# Predictions of a model fitted to DFT for known or invented materials

a-B₂O₃–ZnO (37.9 mol% B₂O₃, 62.1 mol% ZnO) was studied in ML-r2SCAN (remark: a learned potential made the glass), where its static relative permittivity equals 8.
Within ML-r²SCAN+rVV10, CuPd(110) in contact with layered boron nitride-structured BN(0001) (remark: this method failed a lab check) is found to have a work of separation W_sep of 0.6 J m⁻².
Within ML-r2SCAN, Bi₂GdPt₂Zn₂ [R3̄m, No. 166] is found to have a formation energy of -0.6 eV per atom.
Within ML-r²SCAN+rVV10, C₁₇H₁₅N₃ [P1̄, No. 2] is found to have a bulk modulus of 12 GPa.
Within ML-r²SCAN with HSE06's shift, amorphous Ga82Ca18 oxynitride with 17% N (remark: a learned potential made the glass; this method failed a lab check) is found to have an estimated Tauc gap of 3.2 eV.
Within ML-r²SCAN+rVV10, Ta₂Se/single-layer ZrS₂ is found to have a work of separation without relaxation of 0.4 J m⁻².
Within ML-HSE06, substitutional S on the As site (S_As) in As₃LaLi₆ [P2/c, No. 13] (remark: further charges may be stable) is found to have a trap level E_t − E_v (0/−1) of 1.4 eV.
a-TiO₂–SiO₂–SrO (57 mol% TiO₂, 23 mol% SiO₂, 20 mol% SrO) was studied in ML-r2SCAN (remark: a learned potential made the glass), where its estimated band gap (tail states included) equals 3.2 eV.
Within ML-r2SCAN, Mn4Al3Bi [P4/nmm] is found to have a bulk modulus of 46 GPa.
Within ML-r2SCAN, CaCs₂O₆Pu [Fm3̄m, No. 225] is found to have an estimated bandgap of 0.7 eV.
the Al₀.₃₇₅Ga₀.₆₂₅As₀.₄₃₇₅P₀.₅₆₂₅–GaAs₀.₅P₀.₅ heterointerface, (001) orientation, at the in-plane lattice constant of In₀.₃Ga₀.₇As was studied in ML-HSE06+SOC (remark: this method failed a lab check), where its band offset VBM(Al₀.₃₇₅Ga₀.₆₂₅As₀.₄₃₇₅P₀.₅₆₂₅) − VBM(GaAs₀.₅P₀.₅) equals -0.2 eV.
Within ML-r²SCAN+rVV10, the cubic TaC(100)/monoclinic Te₂O₅(001) interface (remark: this method failed a lab check) is found to have a work of separation W_sep of 1.5 J m⁻².
Within an ML model of a learned potential, a-Ga₁₅Si₁₈Se₆₇ (at.%) is found to have a ρ of 3.7 g/cc.
The (010) surface of ordered Mg₀.₅Hg₀.₅Se [Pmn2₁, No. 31] (from the bulk band edges) was studied in ML-r²SCAN+rVV10, where its IP equals 6.1 eV.
AgLi₄Mg₂Pd [I4/mmm, No. 139] was studied in ML-r2SCAN, where its shear modulus G equals 18 GPa.
FeGePr [Cc, No. 9] was studied in ML-r2SCAN, where its plasma frequency equals 1.2 eV.
Within ML-r²SCAN with HSE06 band edges, TaTe2 on AlGaN2(0001) (remark: this method failed a lab check) is found to have an electron barrier height of 0.9 eV.
a stack with a mixed oxide of titanium (75%) and gadolinium (25%) between amorphous SiO₂ and amorphous HfO₂ was studied in ML-r2SCAN (remark: a learned potential made the glass; this method failed a lab check; the HfO2 is largely crystalline), where its ΔV_th equals -0.14 V.
Within ML-r²SCAN with HSE06 band edges, the 4H-SiC(0001̄)/Pd₂Ge interface (remark: this method failed a lab check) is found to have an electron barrier height of 1.1 eV.
bixbyite Dy₂O₃(110) on inverse perovskite K₃AuO(110) was studied in ML-r²SCAN+rVV10 with HSE06 band edges (remark: 4f levels left out), where its band offset VBM(Dy₂O₃) − VBM(K₃AuO) equals -1.6 eV.
The (0001) surface of Cs₂O₇PbV₂ [R3̄m, No. 166] (from the bulk band edges) was studied in ML-HSE06, where its IP equals 5.2 eV.
As₃RbZn₄ [P2₁, No. 4] was studied in ML-r²SCAN+rVV10, where its average LTC at room temperature excluding isotope scattering, from r2SCAN Boltzmann transport calculations equals 1.3 W m⁻¹ K⁻¹.
The (100) surface of Ga₄O₈Pb [C2/m, No. 12] was studied in ML-r2SCAN, where its E_surf equals 0.8 J m⁻².
Within ML-HSE06, Ca2Sb2As4PdAu [P-3c1] is found to have an estimated bandgap of 0.0 eV.
Within an ML model of a dielectric-dependent hybrid+SOC, β-Al1.25In0.5Ga0.25O3/β-Al0.75Ga1.25O3 on β-Al0.75Ga1.25O3(010) (remark: this method failed a lab check) is found to have a band offset CBM(β-Al₀.₇₅Ga₁.₂₅O₃) − CBM(β-Al₁.₂₅In₀.₅Ga₀.₂₅O₃) of 0.5 eV.
Zr₆₇Mg₂₀Zn₁₃ metallic glass (at.%) was studied in ML-r2SCAN (remark: a learned potential made the glass), where its ρ equals 5.7 g/cc.
Within ML-r2SCAN, B₁₆LaSr₃ [C2, No. 5] is found to have a resistivity ρ at 300 K of 24 μΩ cm.
The (201̄) surface of HfMg₃O₅ [C2/m, No. 12] (from the bulk band edges) was studied in ML-r2SCAN, where its IP equals 6.4 eV.
Bi₃O₇Rb₉V₂ [P3̄m1, No. 164] was studied in ML-r2SCAN, where its estimated bandgap equals 0.7 eV.
amorphous Y51P36La9Ir4 oxide was studied in ML-r2SCAN (remark: a learned potential made the glass), where its static relative permittivity equals 13.
Within ML-r2SCAN, Ba₃Li₆O₁₁Ti₂ [C2/c, No. 15] is found to have an average LTC at room temperature excluding isotope scattering, from r2SCAN Boltzmann transport calculations of 1.7 W m⁻¹ K⁻¹.
The neutral Cu vacancy (V_Cu) in CuGaLa [Pnma, No. 62] (Cu-rich) was studied in ML-r2SCAN, where its formation energy E_f equals 0.7 eV.